Values estimated by a neural network for known or invented materials.

According to ML-r2SCAN, ScHf3N4 in Pm-3m, No. 221 has a plasma frequency of 8.18 eV.
According to ML-r2SCAN, YCa12B6 in R-3m, No. 166 has a direction-averaged coefficient of linear thermal expansion (CLTE) at 300 K of 15.3 ppm/K.
According to ML-r2SCAN, a (011) slab of Gd3NO7 in Cmcm, No. 63 has an ionization potential of 6.01 eV.
According to ML-r2SCAN, Be2Nb3SiRh3 in Pm, No. 6 has a plasma frequency of 2.91 eV.
At the ML-HSE06 level, Rb4ScAc3Se8 in R-3m shows an estimated band-gap energy of 2.96 eV.
At the ML-HSE06 level, PrMo2SbO9 in C2/c shows a high-frequency dielectric constant ε_∞ of 3.54.
According to ML-r2SCAN+rVV10, non-crystalline 63.8Al2O3–26.7Nb2O5–9.5HfO2 (mol%) (remark: a learned potential made the glass) has a Young modulus of 134 GPa.
According to ML-r2SCAN, quasi-harmonic to first order, Zn2Ru3O8 in C2/m, No. 12 has a direction-averaged linear expansion coefficient α_L(300 K) computed with the r2SCAN functional of 5.8 ppm/K.
According to ML-r2SCAN+rVV10, non-crystalline Ge23Ag10Te44Se23 (remark: a learned potential made the glass) has a dens. of 5.56 g/cc.
According to ML-HSE06, Rh2Pt8Ge in C2/m has an estimated band-gap energy of 0.00 eV.
According to ML-HSE06, a (01-11) slab of Rb2PbF6 in P-3m1, No. 164 (from the bulk band edges) has an ionization potential of 10.61 eV.
At the ML-HSE06 level, the (112) surface of Al3BO6 in Pnma (from the bulk band edges) shows an ionization potential of 9.10 eV.
According to ML-r2SCAN, the (110) surface of CaNi2Ge2 in I4/mmm has a r2SCAN-calculated fluorine adsorption energy ΔE_F of -1.80 eV.
According to ML-HSE06, SrSiTeO6 in C2, No. 5 has an estimated band-gap energy of 5.29 eV.
According to ML-r2SCAN, ScCu2Ga on β-Ga2O3(010) has an interfacial energy per unit area (γ_int) of -0.73 J m-2.
According to ML-r2SCAN, Ca and Zr on each other's sites in Ca3Zr2O7 in Cmc21 (charge: 0) has a formation energy of a close antisite pair of 1.28 eV.
According to ML-r2SCAN, Zn7Ga5 in Cmmm has a formation enthalpy of 0.10 eV atom⁻¹.
At the ML-r2SCAN with HSE06's shift level, non-crystalline Ge22Ga14Se64 (remark: a learned potential made the glass; this method failed a lab check) shows an estimated optical gap E_opt from Tauc extrapolation of 1.53 eV.
According to ML-HSE06 + SOC, In0.25Ga0.75P/Al0.625Ga0.375As0.8125Sb0.1875 on In0.375Al0.625As(001) (remark: this method failed a lab check) has a VBO (In0.25Ga0.75P − Al0.625Ga0.375As0.8125Sb0.1875) of -0.13 eV.
At the ML-r2SCAN level, Pd3Pb on InAlAs2(001) shows an interfacial energy per unit area (γ_int) of 0.32 J m-2.
At the ML-r2SCAN level, non-crystalline Si55W29C16 (2.741 g/cm3) (remark: a learned potential made the glass) shows a static relative permittivity ε_r of 18.5.
According to ML-r2SCAN, ScZr2Ti3C6 in C2/m, No. 12 has a plasma frequency of 4.47 eV.
At the ML-r2SCAN+U and HSE06 level, MnMgTeO6 in P-31c, No. 163 shows an ε_s of 11.1.
At the ML-r2SCAN level, BaCu4Ag in Cmmm, No. 65 shows an estimated band-gap energy of 0.00 eV.